Estimated by a model fitted to DFT

{"formula": "alpha-alumina", "sg": "R-3c, #167", "case": "Ba_Al-V_O associate", "xc": "ML-hybrid DFT (HSE06)", "binding energy E_b (Ba_Al[-1] + V_O[-1] ⇌ (Ba_Al–V_O)[-2], > 0 is attractive) [eV]": 1.55}
{"formula": "α-quartz germanium dioxide", "case": "In_Ge-Cu_i associate", "xc": "surrogate hybrid DFT (HSE06)", "binding energy E_b (In_Ge[-1] + Cu_i[+1] ⇌ (In_Ge–Cu_i)[0], > 0 is attractive) [eV]": 1.1}
{"formula": "monoclinic HZO", "sg": "Pc, #7", "case": "Ge_Zr-Co_i associate, an ordered alloy", "xc": "ML-predicted hybrid DFT (HSE06)", "binding energy E_b (Ge_Zr[-2] + Co_i[0] ⇌ (Ge_Zr–Co_i)[-2], > 0 is attractive) [eV]": 0.67}
{"formula": "wurtzite aluminum nitride", "sg": "P63mc, #186", "case": "P_Al-Li_i associate", "xc": "estimated hybrid DFT (HSE06)", "binding energy E_b (P_Al[+2] + Li_i[+1] ⇌ (P_Al–Li_i)[+3], > 0 is attractive) [eV]": -1.03}
{"formula": "zinc-blende AlAs", "sg": "F-43m", "case": "Te on As's site next to interstitial F", "xc": "estimated hybrid DFT (HSE06)", "binding energy E_b (Fermi level in the middle of the gap, > 0 is attractive) [eV]": 0.56}
{"formula": "sinoite (disilicon dinitride oxide)", "case": "In_Si-H_i associate", "xc": "ML-predicted hybrid DFT (HSE06)", "binding energy E_b (In_Si[-1] + H_i[+1] ⇌ (In_Si–H_i)[0], > 0 is attractive) [eV]": 1.36}
{"formula": "monoclinic hafnium oxide", "case": "N_O-Be_i associate", "xc": "surrogate hybrid DFT (HSE06)", "binding energy E_b (N_O[+4] + Be_i[+2] ⇌ (N_O–Be_i)[+6], > 0 is attractive) [eV]": -1.34}
{"formula": "wurtzite gallium nitride", "sg": "P63mc, #186", "case": "Mg_Ga-Te_N associate", "xc": "ML-hybrid DFT (HSE06)", "binding energy E_b (Mg_Ga[0] + Te_N[+2] + h⁺ ⇌ (Mg_Ga–Te_N)[+3], > 0 is attractive) [eV]": 1.8}